{"compound": "amorphous AlCaON (33.5 at.% Al, 13 at.% Ca, 33.7 at.% O and 19.8 at.% N)", "method": "ML-r²SCAN+rVV10", "remark": "a learned potential made the glass", "dens. [g/cc]": 2.99}
{"compound": "amorphous In46Sn27Ni23Sb4 oxide", "method": "ML-r²SCAN+rVV10", "remark": "a learned potential made the glass", "dens. [g/cc]": 6.61}
{"compound": "amorphous Hf-Se-Ge-In (20 at.% Se, 6 at.% Ge and 3 at.% In, balance Hf)", "method": "ML-r²SCAN+rVV10", "remark": "a learned potential made the glass", "dens. [g/cc]": 12.26}
{"compound": "amorphous Ge47Se37Te16", "method": "ML-r²SCAN+rVV10", "remark": "a learned potential made the glass", "dens. [g/cc]": 4.97}
{"compound": "amorphous aluminum silicon boron oxide (Al₀.₅₆Si₀.₂₅B₀.₁₉O₁.₆₂₅)", "method": "ML-r²SCAN+rVV10", "remark": "a learned potential made the glass", "dens. [g/cc]": 2.64}
{"compound": "amorphous Ga14Ge7Te36S43", "method": "ML-r²SCAN+rVV10", "remark": "a learned potential made the glass", "dens. [g/cc]": 4.26}
{"compound": "amorphous Fe75B13Zr12", "method": "ML-r2SCAN meta-GGA", "remark": "a learned potential made the glass", "dens. [g/cc]": 7.32}
{"compound": "amorphous Y-Fe-Si-P (25 at.% Fe, 11 at.% Si and 9 at.% P, balance Y)", "method": "ML-r2SCAN meta-GGA", "remark": "a learned potential made the glass", "dens. [g/cc]": 4.86}
{"compound": "amorphous AlBON (37.9 at.% Al, 4.2 at.% B, 47.5 at.% O and 10.4 at.% N)", "method": "ML-r²SCAN+rVV10", "remark": "a learned potential made the glass", "dens. [g/cc]": 3.03}
{"compound": "amorphous silicon boron phosphorus potassium oxide (Si₀.₅₅B₀.₂₅P₀.₁₂K₀.₀₈O₁.₈₁₅)", "method": "ML-r²SCAN+rVV10", "remark": "a learned potential made the glass", "dens. [g/cc]": 2.18}
{"compound": "amorphous La-doped Lu₂O₃ (11 cation % La)", "method": "ML-r²SCAN+rVV10", "remark": "a learned potential made the glass", "dens. [g/cc]": 8.88}
{"compound": "amorphous C78Hf22 oxide", "method": "ML-r²SCAN+rVV10", "remark": "a learned potential made the glass", "dens. [g/cc]": 4.22}
{"compound": "amorphous silicon calcium tungsten oxide (Si₀.₆₆Ca₀.₂₅W₀.₀₉O₁.₈₄)", "method": "ML-r²SCAN+rVV10", "remark": "a learned potential made the glass", "dens. [g/cc]": 2.99}
{"compound": "amorphous Zn-S-Sn (38 at.% S and 13 at.% Sn, balance Zn)", "method": "ML-r²SCAN+rVV10", "remark": "a learned potential made the glass", "dens. [g/cc]": 4.66}
{"compound": "amorphous Te-S-As (18 at.% S and 9 at.% As, balance Te)", "method": "ML-r²SCAN+rVV10", "remark": "a learned potential made the glass", "dens. [g/cc]": 5.20}
{"compound": "amorphous Co-B-W (23 at.% B and 17 at.% W, balance Co)", "method": "ML-r2SCAN meta-GGA", "remark": "a learned potential made the glass", "dens. [g/cc]": 11.10}
{"compound": "amorphous Co-B-Ti (20 at.% B and 9 at.% Ti, balance Co)", "method": "ML-r2SCAN meta-GGA", "remark": "a learned potential made the glass", "dens. [g/cc]": 7.90}
{"compound": "amorphous Si59Zr28Al13 oxide", "method": "ML-r²SCAN+rVV10", "remark": "a learned potential made the glass", "dens. [g/cc]": 3.12}
{"compound": "amorphous aluminum hafnium barium oxide (Al₀.₄₉Hf₀.₂₇Ba₀.₂₄O₁.₅₁₅)", "method": "ML-r²SCAN+rVV10", "remark": "a learned potential made the glass", "dens. [g/cc]": 5.44}
{"compound": "amorphous Mo-B-W-Si (33 at.% B, 16 at.% W and 15 at.% Si, balance Mo)", "method": "ML-r2SCAN meta-GGA", "remark": "a learned potential made the glass", "dens. [g/cc]": 9.68}
{"compound": "amorphous hafnium titanium silicon aluminum oxide (Hf₀.₅₇Ti₀.₂₇Si₀.₀₈Al₀.₀₈O₁.₉₆)", "method": "ML-r²SCAN+rVV10", "remark": "a learned potential made the glass", "dens. [g/cc]": 7.08}
{"compound": "amorphous Ge45As27Se28", "method": "ML-r²SCAN+rVV10", "remark": "a learned potential made the glass", "dens. [g/cc]": 4.89}
{"compound": "amorphous ZrSrSiON (27.9 at.% Zr, 8.1 at.% Sr, 4.5 at.% Si, 32.7 at.% O and 26.8 at.% N)", "method": "ML-r²SCAN+rVV10", "remark": "a learned potential made the glass", "dens. [g/cc]": 5.01}
{"compound": "amorphous Sb-Ta-As (36 at.% Ta and 24 at.% As, balance Sb)", "method": "ML-r²SCAN+rVV10", "remark": "a learned potential made the glass", "dens. [g/cc]": 9.30}